Surrogate-model predictions

Q: What does ML-predicted r²SCAN+rVV10 give for the AlF3(10-14)/Li2AgSb(110) interface?
A: The W_sep is 1.03 J m⁻².

Q: What does ML-predicted r²SCAN+rVV10 give for Pnma GeSe(100) on R-3m SmSI(0001)?
A: The W_sep is 0.21 J m⁻².

Q: What does ML-predicted r²SCAN+rVV10 give for the Tm(10-10)/HfRu(110) interface?
A: The W_sep is 3.28 J m⁻².

Task: estimate the ML-predicted r²SCAN+rVV10 result for the Ta2Ni(101)/Al(111) interface.
Answer: W_sep 4.53 J m⁻²

Q: What does ML-predicted r²SCAN+rVV10 give for the Pb(100)/AlP(110) interface (remark: this method failed a lab check: work of separation)?
A: The W_sep is 0.65 J m⁻².

Q: What does ML-predicted r²SCAN+rVV10 give for the GeSe(100)/RbLuS2(10-14) interface?
A: The W_sep is 0.49 J m⁻².

Task: estimate the ML-predicted r²SCAN+rVV10 result for the Bi(01-12)/MnF2(100) interface (remark: this method failed a lab check: work of separation).
Answer: W_sep 0.33 J m⁻²

Q: What does ML-predicted r²SCAN+rVV10 give for the TaSe3(001)/TiSe(10-10) interface?
A: The W_sep is 0.86 J m⁻².

Task: estimate the ML-predicted r²SCAN+rVV10 result for the Re(10-10)/Ta2Ni(101) interface.
Answer: W_sep 5.45 J m⁻²

Q: What does ML-predicted r²SCAN+rVV10 give for the ZnSe2(100)/Bi2OS2(001) interface?
A: The W_sep is 0.33 J m⁻².

Q: What does ML-predicted r²SCAN+rVV10 give for the CoSi(100)/MgH2(110) interface (remark: this method failed a lab check: work of separation)?
A: The W_sep is 1.52 J m⁻².

Task: estimate the ML-predicted r²SCAN+rVV10 result for the NdTe(100)/TaNi2(112) interface.
Answer: W_sep 2.67 J m⁻²

Q: What does ML-predicted r²SCAN+rVV10 give for a film of Ga(010) on B-ended MgB2(10−14) (remark: this method has passed no lab check, and failed one on pairs that react)?
A: The W_sep is 1.76 J m⁻².

Q: What does ML-predicted r²SCAN+rVV10 give for the Be(0001)/Pt3Si(11-1) interface?
A: The W_sep is 3.57 J m⁻².

Q: What does ML-predicted r²SCAN+rVV10 give for a film of Au(111) on WO2(100) (remark: this method has passed no lab check, and failed one on pairs that react)?
A: The W_sep is 1.35 J m⁻².

Q: What does ML-predicted r²SCAN+rVV10 give for the VRh3(100)/Ti(0001) interface?
A: The W_sep is 5.9 J m⁻².

Task: estimate the ML-predicted r²SCAN+rVV10 result for the Ag(100)/IrGe(011) interface.
Answer: W_sep 2.04 J m⁻²

Task: estimate the ML-predicted r²SCAN+rVV10 result for the RuAl(100)/Ni2In3(0001) interface.
Answer: W_sep 3.65 J m⁻²

Task: estimate the ML-predicted r²SCAN+rVV10 result for the TiW(100) [bcc (100)]/CuS(0001) interface.
Answer: W_sep 5.1 J m⁻²

Task: estimate the ML-predicted r²SCAN+rVV10 result for Cmcm Gd3NbO7(010) on Cmcm La3TaO7(100).
Answer: W_sep 0.99 J m⁻²

Task: estimate the ML-predicted r²SCAN+rVV10 result for P4132 Mo3Al2C(100) on Pnma TiSi(110).
Answer: W_sep 3.51 J m⁻²

Q: What does ML-predicted r²SCAN+rVV10 give for the PdSb2(111)/HfMo2(111) interface?
A: The W_sep is 4.18 J m⁻².

Task: estimate the ML-predicted r²SCAN+rVV10 result for the HfTe2(0001)/Hf5Ge3(0001) interface.
Answer: W_sep 1.5 J m⁻²

Task: estimate the ML-predicted r²SCAN+rVV10 result for Cmcm TiSi2(010) on Pm-3m CsPbF3(100) (remark: this method failed a lab check: work of separation).
Answer: W_sep 1.46 J m⁻²

Q: What does ML-predicted r²SCAN+rVV10 give for the Bi12SiO20(100)/Rb2SnCl6(100) interface?
A: The W_sep is 0.33 J m⁻².

Task: estimate the ML-predicted r²SCAN+rVV10 result for the HfTe5(010)/La2O2S(0001) interface (remark: this method failed a lab check: work of separation).
Answer: W_sep 0.31 J m⁻²

Q: What does ML-predicted r²SCAN+rVV10 give for a film of CuZn(110) on BaF2(110) (remark: this method failed a lab check: a work of adhesion's change between two substrates)?
A: The W_sep is 0.38 J m⁻².

Q: What does ML-predicted r²SCAN+rVV10 give for I4/mmm PbF4(001) on I4/mmm Sr2TiO4(001)?
A: The W_sep is 0.88 J m⁻².

Q: What does ML-predicted r²SCAN+rVV10 give for the YCo5(10-10)/LuMg(110) interface?
A: The W_sep is 4.3 J m⁻².

Task: estimate the ML-predicted r²SCAN+rVV10 result for Fdd2 Y3Ge5(001) on Im-3m Na(110).
Answer: W_sep 1.02 J m⁻²

Q: What does ML-predicted r²SCAN+rVV10 give for the TaP(001)/CsF(100) interface (remark: this method failed a lab check: work of separation)?
A: The W_sep is 0.96 J m⁻².

Q: What does ML-predicted r²SCAN+rVV10 give for the TaN(10-10) (P-62m)/ScAl3(111) interface?
A: The W_sep is 4.21 J m⁻².